Learned estimates of DFT results for known or invented materials (not simulated directly).

Q: What does ML-HSE06 + SOC give for Ge/Si0.125Ge0.875 on In0.8125Ga0.1875P(001) (remark: this method failed a lab check)?
A: The electron barrier from the first layer into the second is 0.0 eV.

Task: estimate the ML-HSE06 + SOC result for the InAlP (In content 62.5%)–In0.5Ga0.5As0.875P0.125 heterointerface, strained to GaAs (001) (remark: this method failed a lab check).
Answer: electron barrier from the first layer into the second -0.6 eV

Task: estimate the ML-HSE06 + SOC result for the SiGe (Ge content 71.875%)–Al0.3125Ga0.6875As0.75Sb0.25 heterointerface, strained to GaAs (110) (remark: this method failed a lab check).
Answer: electron barrier from the first layer into the second 0.2 eV

Task: estimate the ML-HSE06 + SOC result for the InGaP (In content 81.25%)–InAsP (P content 56.25%) heterointerface, strained to InP (110) (remark: this method failed a lab check).
Answer: electron barrier from the first layer into the second -0.1 eV

Q: What does ML-HSE06 + SOC give for the InAsP (P content 6.25%)–AlGaSb (Al content 56.25%) heterointerface, strained to Al0.875Ga0.125Sb (001) (remark: this method failed a lab check)?
A: The electron barrier from the first layer into the second is 1.3 eV.

Task: estimate the ML-HSE06 + SOC result for the ZnCdSe (Zn content 56.25%)–GaSb heterointerface, strained to Zn0.625Cd0.375Se (001) (remark: this method failed a lab check).
Answer: electron barrier from the first layer into the second 0.6 eV

Q: What does ML-HSE06 + SOC give for the ZnTe–Zn0.1875Cd0.8125Se0.375Te0.625 heterointerface, strained to GaSb (001) (remark: this method failed a lab check)?
A: The electron barrier from the first layer into the second is -0.9 eV.

Q: What does ML-HSE06 + SOC give for the In0.3125Al0.625Ga0.0625As–In0.5Al0.3125Ga0.1875As0.875P0.125 heterointerface, strained to GaSb (001) (remark: this method failed a lab check)?
A: The electron barrier from the first layer into the second is -0.3 eV.

Task: estimate the ML-HSE06 + SOC result for the Al0.9375Ga0.0625As0.875Sb0.125–ZnSeTe (Te content 25%) heterointerface, strained to GaAs (001) (remark: this method failed a lab check).
Answer: electron barrier from the first layer into the second 0.0 eV

Q: What does ML-HSE06 + SOC give for the Al0.6875Ga0.3125As0.875Sb0.125–AlAs heterointerface, strained to AlP0.625Sb0.375 (001) (remark: this method failed a lab check)?
A: The electron barrier from the first layer into the second is -0.2 eV.

Task: estimate the ML-HSE06 + SOC result for the AlAsSb (Sb content 31.25%)–SiGe (Ge content 87.5%) heterointerface, strained to Si (110) (remark: this method failed a lab check).
Answer: electron barrier from the first layer into the second 0.4 eV

Q: What does ML-HSE06 + SOC give for the GaAs–GaAsSb (Sb content 68.75%) heterointerface, strained to Si0.375Ge0.625 (001) (remark: this method failed a lab check)?
A: The electron barrier from the first layer into the second is 0.2 eV.

Task: estimate the ML-HSE06 + SOC result for Si0.53125Ge0.46875/Si0.46875Ge0.53125 on Ge(110) (remark: this method failed a lab check).
Answer: electron barrier from the first layer into the second 0.0 eV

Q: What does ML-HSE06 + SOC give for In0.4375Ga0.5625As0.9375Sb0.0625/Al0.4375Ga0.5625Sb on InSb(001) (remark: this method failed a lab check)?
A: The electron barrier from the first layer into the second is 1.1 eV.

Q: What does ML-HSE06 + SOC give for the GaSb–InAlAs (In content 25%) heterointerface, strained to InP (001) (remark: this method failed a lab check)?
A: The electron barrier from the first layer into the second is -0.1 eV.

Q: What does ML-HSE06 + SOC give for the AlGaAs (Al content 87.5%)–InAlSb (In content 18.75%) heterointerface, strained to GaSb (001) (remark: this method failed a lab check)?
A: The electron barrier from the first layer into the second is 0.7 eV.

Q: What does ML-HSE06 + SOC give for the InP–In0.3125Al0.25Ga0.4375N heterointerface, strained to Al0.0625Ga0.9375N (0001) (remark: this method failed a lab check)?
A: The electron barrier from the first layer into the second is -0.1 eV.

Task: estimate the ML-HSE06 + SOC result for the CdS0.375Se0.5625Te0.0625–ZnTe heterointerface, strained to InP (001) (remark: this method failed a lab check).
Answer: electron barrier from the first layer into the second 1.5 eV

Q: What does ML-HSE06 + SOC give for the SiGe (Ge content 65.625%)–SiGe (Ge content 87.5%) heterointerface, strained to Zn0.875Mg0.125Se (110) (remark: this method failed a lab check)?
A: The electron barrier from the first layer into the second is 0.1 eV.

Task: estimate the ML-HSE06 + SOC result for the InAs–In0.1875Al0.8125As0.125Sb0.875 heterointerface, strained to In0.125Al0.875Sb (001) (remark: this method failed a lab check).
Answer: electron barrier from the first layer into the second 1.5 eV

Task: estimate the ML-HSE06 + SOC result for the SiGe (Ge content 84.375%)–SiGe (Ge content 25%) heterointerface, strained to Si (001) (remark: this method failed a lab check).
Answer: electron barrier from the first layer into the second -0.2 eV

Task: estimate the ML-HSE06 + SOC result for the InGaAs (In content 56.25%)–InAlSb (In content 50%) heterointerface, strained to In0.0625Al0.9375Sb (001) (remark: this method failed a lab check).
Answer: electron barrier from the first layer into the second 1.3 eV

Q: What does ML-HSE06 + SOC give for the GaAsSb (Sb content 81.25%)–In0.6875Al0.25Ga0.0625As0.9375P0.0625 heterointerface, strained to InP (001) (remark: this method failed a lab check)?
A: The electron barrier from the first layer into the second is -0.5 eV.

Q: What does ML-HSE06 + SOC give for the ZnMgSe (Zn content 75%)–InAsP (P content 43.75%) heterointerface, strained to GaAs0.3125P0.6875 (110) (remark: this method failed a lab check)?
A: The electron barrier from the first layer into the second is -0.7 eV.

Q: What does ML-HSE06 + SOC give for the GaAsP (P content 18.75%)–InAlAs (In content 62.5%) heterointerface, strained to InAs (110) (remark: this method failed a lab check)?
A: The electron barrier from the first layer into the second is 0.3 eV.

Q: What does ML-HSE06 + SOC give for In0.5Al0.5Sb/Al0.5Ga0.5Sb on GaSb(110) (remark: this method failed a lab check)?
A: The electron barrier from the first layer into the second is 0.1 eV.

Q: What does ML-HSE06 + SOC give for In0.125Ga0.875As0.125Sb0.875/ZnTe on GaSb(001) (remark: this method failed a lab check)?
A: The electron barrier from the first layer into the second is 0.8 eV.

Q: What does ML-HSE06 + SOC give for the HgCdSe (Hg content 18.75%)–GaSb heterointerface, strained to Al0.375Ga0.625Sb (001) (remark: this method failed a lab check)?
A: The electron barrier from the first layer into the second is 0.8 eV.

Q: What does ML-HSE06 + SOC give for the InGaAs (In content 37.5%)–InGaP (In content 50%) heterointerface, strained to In0.9375Ga0.0625As (001) (remark: this method failed a lab check)?
A: The electron barrier from the first layer into the second is 0.5 eV.

Task: estimate the ML-HSE06 + SOC result for ZnSe/In0.4375Ga0.5625As on In0.375Ga0.625As(001) (remark: this method failed a lab check).
Answer: electron barrier from the first layer into the second -0.5 eV

Task: estimate the ML-HSE06 + SOC result for MgS/In0.5625Al0.4375As on InP(001) (remark: this method failed a lab check).
Answer: electron barrier from the first layer into the second -0.7 eV

Q: What does ML-HSE06 + SOC give for the GaAsSb (Sb content 25%)–InAlAs (In content 50%) heterointerface, strained to GaSb (110) (remark: this method failed a lab check)?
A: The electron barrier from the first layer into the second is 0.4 eV.